Compound  Symmetry  Theory  Result
Sr2Sc10Si3Pd2O27  C2/c  ML-hybrid DFT (HSE06)  electronic dipole polarizability 55.7 Å³ per formula unit
Ga3In10La12Rh16Zn7  P2_1/m  ML-r²SCAN+rVV10  longitudinal speed of sound 3.98 km/s
NiCaGe2  Pnma  ML-DFT (r2SCAN)  TD 372 K
cubic LaCd(110)/orthorhombic MoO3(100) interface  -  ML-r²SCAN+rVV10  d_min (film–substrate) 2.20 angstrom
MgAl2Se4  R-3m  ML-r²SCAN+rVV10  ratio of bulk modulus to shear modulus 1.84
Co2Pt7Te18  C2/m  ML-r²SCAN+rVV10  ρλ 44.4 ×10⁻¹⁶ Ω m²
CuPbSe3Tm  Pnma  ML-DFT (r2SCAN)  mean acoustic wave velocity 2.05 km/s
GaMnS7Y3  P6_3  ML-r²SCAN and HSE06  stiffness coefficient c11 113 GPa